Estimates, from a fitted model

Columns: ML-estimated band gap [eV]; ML-estimated enthalpy of formation ΔH_f [eV/atom]; ML-estimated Debye temperature [K]
Mg3Sn3As3BrO13 = 3.6, -2.0, 364
NiHg4Te5 = 0.33, -0.18, 137
Ca9Mo7PbO25 = 1.3, -2.6, 482
BaK2Nb2O7 = 3.4, -2.9, 408
SCl3 = 3.2, -0.34, 150
TlSc0.99Sb0.01P2S6 = 2.3, -0.9, 204
RuSe1.82S0.1 = 0.9, -0.57, 399
Pt0.97Ge0.03O2 = 1.5, -0.61, 394